# Machine-learning estimates for known or invented materials (not simulated directly)

ML-DFT (r2SCAN) run on AlGa7N8 (space group Cm), neutral gallium-site vacancy, Ga-rich finished: defect formation energy = 7.46 eV
ML-DFT (r2SCAN) run on ThIrSn (space group F-43m), neutral iridium-site vacancy, Ir-rich finished: defect formation energy = 1.87 eV
ML-DFT (r2SCAN) run on TiFe4Au (space group F-43m), neutral titanium-site vacancy, Ti-rich finished: defect formation energy = 3.22 eV
ML-DFT (r2SCAN) run on Tl7HgRu8O28 (space group R-3m), neutral oxygen-site vacancy, O-rich finished: defect formation energy = 0.37 eV